A fitted model's guesses for real and hypothetical materials

compound & space group & theory & remark & result \\
\hline
CaRhSi$_{3}$ & I4mm & ML-PBEsol+SOC & - & resistivity ρ at 300 K 29 uOhm cm \\
bilayer of ScAgP$_{2}$S$_{6}$ & - & ML-r2SCAN+rVV10 & this method failed a lab check & interfacial work of separation 0.24 J m-2 \\
Ru$_{3}$In on top of amorphous hafnium silicate, with 4.5 O/nm² at the interface & - & ML-r2SCAN & a learned potential made the glass & unrelaxed work of separation 1.3 J m-2 \\
FeCrS$_{3}$ & Cc & ML-r2SCAN & - & κ$_{L}$ (avg., isotopically pure, 300 K, r2SCAN-BTE) 7 W/m-K \\
yttrium dicarbide/c-BN(110) metal-semiconductor junction & - & ML-r2SCAN with HSE06 band edges & this method failed a lab check & n-SBH 2.2 eV \\
C$_{15}$H$_{10}$ClN$_{3}$O$_{5}$ & P-1 & ML-r2SCAN and r2SCAN+rVV10 & - & static dielectric constant κ 4.4 \\
amorphous Hf84Si14B2 at 2.921 g/cm³ & - & ML-r2SCAN+rVV10 & a learned potential made the glass & elastic modulus 143 GPa \\
LaMnRuSi2 & I-4m2 & ML-r2SCAN & - & bare plasma frequency ω$_{pl}$ 3.2 eV \\
non-crystalline Ag$_{36}$Se$_{64}$ & - & ML-r2SCAN+rVV10 & a learned potential made the glass & elastic modulus 31 GPa \\
P4/mbm Mo$_{3}$B$_{2}$(110)/Fm-3m cadmium fluoride (111) interface & - & ML-r2SCAN+rVV10 with HSE06 band edges & this method failed a lab check & n-SBH 0.3 eV \\
Na8Ag8SnGe7F48 & P-31c & ML-r2SCAN & - & E$_{form}$ -2.5 eV atom⁻¹ \\
Imm2 SrSi$_{6}$N$_{8}$(010)/R-3m boron(10-11) heterointerface & - & ML-r2SCAN+rVV10 with HSE06 band edges & - & valence-band offset (SrSi$_{6}$N$_{8}$ minus B) -2.1 eV \\
non-crystalline Si$_{0.94}$Ba$_{0.06}$O$_{1.052}$N$_{0.592}$ & - & ML-r2SCAN & a learned potential made the glass & total dielectric constant (electronic + ionic) 6.2 \\
Ba$_{4}$PbO$_{5}$ & I4 & ML-HSE06 & - & ε$_{∞}$ 4.2 \\
non-crystalline Ga$_{9}$Ge$_{15}$Sb$_{34}$Te$_{33}$S$_{9}$ & - & ML-HSE06 & a learned potential made the glass & predicted band gap E$_{g}$ excluding band-tail states 1.3 eV \\
Pm-3m TmIn$_{3}$(111) on R-3c lanthanum aluminate (10-14) & - & ML-r2SCAN+rVV10 & this method failed a lab check & separation work 1.2 J m-2 \\